Approximate values from a learned model for materials that may not exist (not simulated directly)

Co9AlTe2 (P4/mmm) was studied in ML-r²SCAN, where its reflectance (λ = 450 nm) equals 55 %.
Within ML-r²SCAN, Li2 Ni1 Si1 (F4̄3m) is found to have a reflectance (λ = 450 nm) of 45 %.